Estimated by a model fitted to DFT

formula & functional & remark & W_sep [J/m²] \\
\hline
P63/mmc Pt2Si3(0001) on I4122 CdAs2(100) & ML-r²SCAN+rVV10 & this method failed a lab check: work of separation & 1.05 \\